Surrogate-model predictions

With ML-HSE06, we obtain for the Li–W complex (Li<sub>Ga</sub>–W<sub>Ga</sub>) in α-GaN an association energy (neutral pair from neutral constituents, energy cost of separating the pair) of 5.18 eV.